# Properties predicted by machine learning

GaCa₁₄Si₂₁Ge₇B (space group C2/m, monoclinic) by ML-r²SCAN -> ρ × λ (worst axis) 152 ×10⁻¹⁶ Ω m²
Ni₄TiAs₂ (space group P4₂/mnm, tetragonal) by ML-r²SCAN -> ρ × λ (worst axis) 17.2 ×10⁻¹⁶ Ω m²
Pt₂Pd (space group Cmcm, orthorhombic) by ML-r²SCAN -> ρ × λ (worst axis) 7.0 ×10⁻¹⁶ Ω m²
AgPd₂B (space group R3̄m, rhombohedral) by ML-r²SCAN -> ρ × λ (worst axis) 17.9 ×10⁻¹⁶ Ω m²
SrIr4Ga6 (space group P-6m2) by ML-r²SCAN -> ρ × λ (worst axis) 28.8 ×10⁻¹⁶ Ω m²
Ti₃B₂S₂ (space group P6̄m2, hexagonal) by ML-r²SCAN -> ρ × λ (worst axis) 55 ×10⁻¹⁶ Ω m²
RaCaMg10 (space group Pmmm) by ML-r²SCAN -> ρ × λ (worst axis) 21.4 ×10⁻¹⁶ Ω m²
Hf₃RbN₄ (space group R3m, rhombohedral) by ML-r²SCAN -> ρ × λ (worst axis) 224 ×10⁻¹⁶ Ω m²
La12Mg2CuAg (space group Amm2) by ML-r²SCAN -> ρ × λ (worst axis) 36.7 ×10⁻¹⁶ Ω m²
Sr₂Ge₃Y (space group Fmmm, orthorhombic) by ML-r²SCAN -> ρ × λ (worst axis) 52 ×10⁻¹⁶ Ω m²
Zr4MnCu3 (space group P4/mmm) by ML-r²SCAN -> ρ × λ (worst axis) 24.3 ×10⁻¹⁶ Ω m²
CoS (space group P6₃/mmc, hexagonal) by ML-r²SCAN -> ρ × λ (worst axis) 23.3 ×10⁻¹⁶ Ω m²
PdRh₂Zn (space group P4/mmm, tetragonal) by ML-r²SCAN -> ρ × λ (worst axis) 10.2 ×10⁻¹⁶ Ω m²
MnAu₄Pd₄ (space group P1, triclinic) by ML-r²SCAN -> ρ × λ (worst axis) 16.2 ×10⁻¹⁶ Ω m²
Pt₆Pd₄Ga₅V₅ (space group I4/mmm, tetragonal) by ML-r²SCAN -> ρ × λ (worst axis) 54 ×10⁻¹⁶ Ω m²
Pd₃Ge₂ (space group Ibam, orthorhombic) by ML-r²SCAN -> ρ × λ (worst axis) 25.6 ×10⁻¹⁶ Ω m²